Estimates, from a fitted model

Columns: ML-estimated enthalpy of formation [eV per atom]; ML-estimated total thermal conductivity [W/mK]; ML-estimated bulk modulus [GPa]; ML-estimated melting point T_m [K]
La7In2 [Cmmm, No. 65]: -0.34 7.7 36.6 1276
Ge0.13Sb0.87: -0.01 10 40.0 677
AlI3H12O6: -1.12 1.2 15.5 525
ScCoSbP: -0.88 17 108 1549
SrPb2: -0.47 13 33.8 1059
Zn3H4F10: -2.23 2.8 52 647
YBiW2O9: -2.40 1.5 96 1469
Ho2CaS4: -2.37 2.1 71 1932
Li9IrClO10: -1.70 2.6 64 954
Cs12Sc6C2O19: -2.62 0.9 48.1 1326
Tb2HfS5: -2.13 1.5 93 1890
CaCeO3: -3.56 4.5 120 2220
VCu2: 0.06 29 147 1353
Y2PdO4: -2.96 5.0 154 2055
Nd3GaPb: -0.64 1.4 53 1424
Mg3(AsO4)2: -2.39 4.8 82 1654
GaFe2Au: -0.09 20 150 1225
Eu4Hf4Al2O17: -3.66 3.2 174 2243
NbAu: -0.16 44 186 1909
Y2Se3: -2.14 2.6 55 1883
LiGaF4: -3.07 4.9 57 947
H3GaN2: -0.36 10 35.2 766
Ba3Ca3La4Mg2Ge7: -0.74 1.1 44.5 1498
Ta10Si7: -0.57 19 224 2779